Rough figures, taken from calculations and perturbed at random

## rock-salt MgO (space group #225), K_i diffusion, q=+1
approximate HSE results
remark: The lowest form's or the saddle's largest moves, in the smaller cell and then in HSE06, add up to over 0.8 Å, so HSE06's value is less sure
migration barrier (in all three dimensions): 1.17 eV

## InGaZnO4 (space group #10), Zn vacancy paired with Sn incorporated on the Ga sublattice, alloy in an ordered configuration
approximate HSE results
remark: the host may rearrange around v_Zn(0)
binding energy (positive if they attract) (between neutral defects): 2.97 eV

## rutile TiO2, O vacancy paired with Al incorporated on the Ti sublattice
approximate HSE results
remark: sensitive to the host's soft mode
transition level above valence band (+1/0): 2.92 eV

## monoclinic HfO2 (space group #14), N incorporated on the O sublattice paired with Al incorporated on the Hf sublattice
approximate HSE results
binding energy (positive if they attract) (Al_Hf(-1) + N_O(+4) → Al_Hf–N_O(+3)): 3.2 eV

## cubic GaSb, Ga vacancy paired with Te incorporated on the Sb sublattice
approximate HSE results
binding energy (positive if they attract) (Te_Sb(+1) + v_Ga(-1) → Te_Sb–v_Ga(0)): 0.7 eV

## tetragonal SrTiO3 (space group #140), Sr vacancy paired with Mg incorporated on the Ti sublattice
approximate HSE results
remark: sensitive to the host's soft mode; the perfect host can distort, which the reference lacks; the host may rearrange around Mg_Ti–v_Sr(0); the host may rearrange around Mg_Ti(0); the host may rearrange around v_Sr(0)
binding energy (positive if they attract) (Mg_Ti(0) + v_Sr(0) → Mg_Ti–v_Sr(0)): 0.85 eV

## θ-Al2O3, Al vacancy paired with Hf incorporated on the Al sublattice
approximate HSE results
binding energy (positive if they attract) (between neutral defects): 5.37 eV

## baddeleyite (ZrO2), Ti incorporated on the Zr sublattice paired with Ga incorporated on the Zr sublattice
approximate HSE results
binding energy (positive if they attract) (Ga_Zr(-1) + Ti_Zr(0) → Ga_Zr–Ti_Zr(-1)): 0.36 eV

## bixbyite In2O3 (space group #206), migration of the Zr_In–V_In pair, q=-2
approximate HSE results
migration barrier (in all three dimensions): 3.07 eV

## α-quartz SiO2 (space group #154), Mg incorporated on the Si sublattice paired with Hf incorporated on the Si sublattice
approximate HSE results
binding energy (positive if they attract) (Hf_Si(0) + Mg_Si(-2) → Hf_Si–Mg_Si(-2)): 0.02 eV

## 2H-WS2 (space group #194), W vacancy paired with N incorporated on the S sublattice
approximate HSE results
remark: N_S–v_W(-3) may not be converged
transition level above valence band (-2/-3): 1.29 eV

## Si (space group Fd-3m), Li migration by the interstitial mechanism, diamond-cubic, charge +1
approximate r²SCAN results
migration barrier (in all three dimensions): 0.52 eV

## zinc-blende GaP (space group #216), C_i diffusion, q=0
approximate r²SCAN results
migration barrier (in all three dimensions): 1.07 eV

## α-Ge, substitutional P paired with substitutional As
approximate HSE results
transition level above valence band (+2/+1): 0.32 eV

## zinc-blende ZnTe (space group #216), Mo_i diffusion, q=0
approximate r²SCAN results
remark: The search reached its limit of time before it had tried every likely hop, so a lower path is likelier than usual; At the highest saddle the closed shell isn't the lowest electronic state; If the spin changes on the way, to 4 unpaired electrons, the barrier in r2SCAN could be as low as 0.58 eV; If the spin changes on the way, to 4 unpaired electrons, the barrier in HSE06 could be as low as 0.59 eV; If the spin changes on the way, to 2 unpaired electrons, the barrier in r2SCAN in the smaller cell could be as low as 1.16 eV
migration barrier (in all three dimensions): 1.9 eV

## zinc-blende ZnSe (space group F-43m), Al on Zn's site next to Cl on Se's site
approximate HSE results
binding energy (positive if they attract) (Al_Zn(+1) + Cl_Se(+1) → Al_Zn–Cl_Se(+2)): -0.54 eV

## β-Si3N4 (space group P63/m), Si on N's site next to interstitial O
approximate HSE results
remark: Si_N–O_i(+3) can rearrange into a lower defect; the host may rearrange around Si_N–O_i(+3); Si_N–O_i can rearrange into a lower defect
binding energy (positive if they attract) (Si_N(+2) + O_i(+1) → Si_N–O_i(+3)): 4.63 eV

## rutile GeO2 (space group #136), migration of the Cl_O–V_O pair, q=+3
approximate r²SCAN results
remark: The guest and the vacancy have formal charges of one sign, so they may repel, and be kept together only by the definition
migration barrier (in all three dimensions): 2.06 eV

## 2H-AlN, N interstitial paired with Ga incorporated on the Al sublattice
approximate HSE results
binding energy (positive if they attract) (Ga_Al(0) + N_i(-1) → Ga_Al–N_i(-1)): -0.65 eV

## wurtzite BeO (space group P63mc), F on O's site next to F on O's site
approximate HSE results
binding energy (positive if they attract) (Fermi level at the valence band's top): -0.85 eV

## wurtzite ZnO, Li incorporated on the Zn sublattice paired with Al incorporated on the Zn sublattice
approximate HSE results
remark: Li_Zn probably holds its hole too weakly here
binding energy (positive if they attract) (Fermi level at the conduction band's bottom): 0.36 eV

## wurtzite GaN (space group #186), Sc incorporated on the Ga sublattice paired with C incorporated on the Ga sublattice
approximate HSE results
binding energy (positive if they attract) (Fermi level at mid-gap): -0.03 eV

## 4H-SiC (space group P63mc), As on Si's site next to Cl on C's site
approximate HSE results
binding energy (positive if they attract) (between neutral defects): 1.12 eV

## cubic Sc2O3 (space group #206), Sc vacancy paired with the O vacancy
approximate HSE results
binding energy (positive if they attract) (v_O(+2) + v_Sc(-3) → v_O–v_Sc(-1)): 2.29 eV

## rutile SnO2, N incorporated on the O sublattice paired with Al incorporated on the Sn sublattice
approximate HSE results
binding energy (positive if they attract) (Fermi level at the conduction band's bottom): 0.08 eV

## BAs (space group F-43m), Sb migration by the interstitial mechanism, zinc-blende, charge +1
approximate HSE results
migration barrier (in all three dimensions): 3.36 eV

## zinc-blende GaAs, As vacancy paired with Sn incorporated on the Ga sublattice
approximate HSE results
remark: Sn_Ga–v_As can rearrange into a lower defect
transition level above valence band (+2/0): 0.18 eV

## 2H-MoS2 (space group P63/mmc), Nb on Mo's site next to a vacancy of Mo
approximate HSE results
binding energy (positive if they attract) (Nb_Mo(-1) + v_Mo(0) + h⁺ → Nb_Mo–v_Mo(0)): -0.01 eV

## hexagonal BN (space group #194), Cl_i diffusion, q=+1
approximate r²SCAN results
remark: The lowest form's or the saddle's largest moves, in the smaller cell and then in HSE06, add up to over 0.8 Å, so HSE06's value is less sure
migration barrier (within the (0 0 1) plane): 0.1 eV

## hexagonal La2O3 (space group #164), O vacancy paired with Si incorporated on the La sublattice
approximate HSE results
transition level above valence band (+1/-1): 4.95 eV

## HfZrO4 (space group #7), W incorporated on the Hf sublattice paired with Al incorporated on the Hf sublattice, alloy in an ordered configuration
approximate HSE results
remark: some electrons of Al_Hf–W_Hf(-5) may be the host's own; Al_Hf–W_Hf(-5) may not be converged; some electrons of W_Hf(-4) may be the host's own
binding energy (positive if they attract) (Al_Hf(-1) + W_Hf(-4) → Al_Hf–W_Hf(-5)): 0.22 eV

## sphalerite-type CdTe, Te vacancy paired with In incorporated on the Cd sublattice
approximate HSE results
transition level above valence band (+3/+1): 0.28 eV